an ML model of the study of adsorption in HSE06+D4 (starting from r2SCAN's structures) gives the (210) ZnAlAsTe surface (Pca21) a CO adsorption energy (HSE06+D4) of -0.62 eV.
ML-RPBE gives the (210) SmCo2Ga2 surface (P4/nmm) a RPBE ΔE_ads(*H) of -0.60 eV.
an ML model of the study of adsorption in HSE06+D4 (starting from r2SCAN's structures) predicts that the (210) ZrMoAl surface (Pnma) has a CO adsorption energy (HSE06+D4) of -2.77 eV.
ML-DFT (r2SCAN) gives the (100) ScB3C4 surface (Pm-3m) an energy of adsorption of OH (r²SCAN meta-GGA) of -1.26 eV.
ML-RPBE gives the (10-10) KTa3S6 surface (P-62m) a RPBE ΔE_ads(*H) of -0.49 eV.
ML-RPBE predicts that the (011) surface of Ta5C3 (Pbca) has a RPBE ΔE_ads(*O) of -2.45 eV.
an ML model of the study of adsorption in HSE06+D4 (starting from r2SCAN's structures) predicts that the (0001) Sr2Cu surface (P-3m1) has a HSE06+D4 adsorption energy of carbon of 3.34 eV.
ML-RPBE predicts that the (105) Hf4N3 surface (I4/mmm) has a *OH adsorption energy ΔE from RPBE of -1.96 eV.
ML-RPBE gives the (021) Rb2Zn3GeP4 surface (C222) a RPBE ΔE_ads(*H) of 0.10 eV.
ML-DFT (r2SCAN) gives the (100) Zr5O2 surface (C2/c) a C adsorption energy (r2SCAN) of 0.40 eV.
ML-DFT (r2SCAN) gives the (001) MoPt3 surface (Pmmn) an energy of adsorption of CH3 (r²SCAN meta-GGA) of 0.32 eV.
ML-DFT (r2SCAN) gives the (0001) Ge4Rh9Si5 surface (R-3m) an energy of adsorption of H2O (r²SCAN meta-GGA) of -0.48 eV.
ML-DFT (r2SCAN) gives the (01-11) VPd2Al2 surface (P-3m1) a H adsorption energy (r2SCAN) of -0.45 eV.
ML-RPBE gives the (0001) surface of Ho2Rh3In (R-3m) a RPBE ΔE_ads(*H) of -0.57 eV.
ML-DFT (r2SCAN) gives the (10-10) MgGa surface (P63/mmc) a H adsorption energy (r2SCAN) of -0.09 eV.
an ML model of the study of adsorption in HSE06 (starting from r2SCAN's structures) gives the (001) CaAg4Si4 surface (P42/nmc) a chlorine adsorption energy calculated with the HSE06 hybrid functional of -1.33 eV.
ML-RPBE gives the (101) surface of CaNb6Ga (P4/nmm) a RPBE ΔE_ads(*H) of -0.83 eV.
an ML model of the study of adsorption in HSE06+D4 (starting from r2SCAN's structures) gives the (100) SrPrInO4 surface (Pca21) a HSE06+D4 adsorption energy of fluorine of 0.41 eV.
an ML model of the study of adsorption in HSE06 (starting from r2SCAN's structures) predicts that the (103) surface of CrFe2AlC (P4/mmm) has a hydrogen adsorption energy calculated with the HSE06 hybrid functional of -0.64 eV.
ML-RPBE gives the (110) Os13Te3 surface (Fd-3m) a RPBE ΔE_ads(*O) of -0.16 eV.
an ML model of the study of adsorption in HSE06+D4 (starting from r2SCAN+rVV10's structures) gives the (100) ZnRh8InPt6 surface (P4/mmm) a HSE06+D4 adsorption energy of sulfur of -2.46 eV.
ML-DFT (r2SCAN) gives the (11-20) Ti3Mn4N7 surface (R3m) an energy of adsorption of CH3 (r²SCAN meta-GGA) of 0.02 eV.
ML-BEEF-vdW, on RPBE's structures predicts that the (010) surface of Sc2GePb (Cmcm) has a H adsorption energy (BEEF-vdW) of 0.07 eV.
an ML model of the study of adsorption in HSE06+D4 (starting from r2SCAN's structures) predicts that the (001) surface of BaSrMn2Sn2 (Cmme) has a HSE06+D4 adsorption energy of chlorine of -2.51 eV.